Estimated by a model fitted to DFT

Pd(111)–quartz-type SiO$_2$(0001) interface
functional: ML-predicted r²SCAN+rVV10
remark: this method failed a lab check: a work of adhesion's change between two substrates
ideal work of separation: 0.42 J/m^2

LuIr$_2$(111)/YAlO$_3$(110) stack
functional: ML-predicted r²SCAN+rVV10
remark: this method failed a lab check: work of separation
ideal work of separation: 2.27 J/m^2

Ti(0001)/B$_6$As(0001) stack
functional: ML-predicted r²SCAN+rVV10
remark: this method failed a lab check: work of separation
ideal work of separation: 5.2 J/m^2

Ga(010)–LiNbO$_3$(11−20) interface
functional: ML-predicted r²SCAN+rVV10
remark: this method failed a lab check: a work of adhesion's change between two substrates
ideal work of separation: 0.75 J/m^2

CoF$_2$(100)/CaI$_2$(0001) stack
functional: ML-predicted r²SCAN+rVV10
ideal work of separation: 0.18 J/m^2

Fm-3m HfC(100) on Pbam Ca2SnO4(101)
functional: ML-predicted r²SCAN+rVV10
remark: this method failed a lab check: work of separation
ideal work of separation: 1.31 J/m^2

KYS$_2$(10-14)/TiNiSn(100) stack
functional: ML-predicted r²SCAN+rVV10
ideal work of separation: 1.45 J/m^2

GaAs(111)B/OsP$_2$(010) stack
functional: ML-predicted r²SCAN+rVV10
ideal work of separation: 1.52 J/m^2

P63/m Nb3S4(10-10) on F-43m BeS(100)
functional: ML-predicted r²SCAN+rVV10
remark: this method failed a lab check: work of separation
ideal work of separation: 1.33 J/m^2

body-centered cubic W(111)/CaPtF$_6$(01-12) stack
functional: ML-predicted r²SCAN+rVV10
remark: this method failed a lab check: work of separation
ideal work of separation: 3 J/m^2

SrSnO$_3$(001)/RbLuO$_2$(0001) stack
functional: ML-predicted r²SCAN+rVV10
ideal work of separation: 0.58 J/m^2

MnSb(10-10)/B$_6$P(10-11) stack
functional: ML-predicted r²SCAN+rVV10
remark: this method failed a lab check: work of separation
ideal work of separation: 2.13 J/m^2

Na(110)/LaYO$_3$(110) stack
functional: ML-predicted r²SCAN+rVV10
remark: this method failed a lab check: work of separation
ideal work of separation: 0.63 J/m^2

P21/m TaSe3(10-2) on Fm-3m LiI(110)
functional: ML-predicted r²SCAN+rVV10
remark: this method failed a lab check: work of separation
ideal work of separation: 0.22 J/m^2

I41/amd Mo2N(001) on F-43m TiCoSb(100)
functional: ML-predicted r²SCAN+rVV10
remark: this method failed a lab check: work of separation
ideal work of separation: 2.93 J/m^2

NbAs(001)/Nb$_3$Au(110) stack
functional: ML-predicted r²SCAN+rVV10
ideal work of separation: 4.54 J/m^2

Im-3m V(100) on Fd-3m C(100)
functional: ML-predicted r²SCAN+rVV10
remark: this method failed a lab check: work of separation
ideal work of separation: 5.06 J/m^2

orthorhombic CaSnO$_3$(001)/Si(100) stack
functional: ML-predicted r²SCAN+rVV10
ideal work of separation: 2.42 J/m^2

TiIr$_3$(100)/TiGa$_3$(101) stack
functional: ML-predicted r²SCAN+rVV10
ideal work of separation: 4.78 J/m^2

Fd-3m Bi2Ru2O7(111) on Pnma SrV2O6(100)
functional: ML-predicted r²SCAN+rVV10
remark: this method failed a lab check: work of separation
ideal work of separation: 0.8 J/m^2

Zr(0001)/V$_3$B$_4$(112) stack
functional: ML-predicted r²SCAN+rVV10
ideal work of separation: 4.46 J/m^2

WN(0001)/Ba$_3$Nb$_2$O$_8$(0001) stack
functional: ML-predicted r²SCAN+rVV10
remark: this method failed a lab check: work of separation
ideal work of separation: 0.87 J/m^2

P63/mmc Ta2AlC(0001) on P63/mmc MoS2(0001)
functional: ML-predicted r²SCAN+rVV10
remark: this method failed a lab check: work of separation
ideal work of separation: 2.35 J/m^2

ZrIr$_3$(100)/CuRhO$_2$(01-12) stack
functional: ML-predicted r²SCAN+rVV10
remark: this method failed a lab check: work of separation
ideal work of separation: 3.24 J/m^2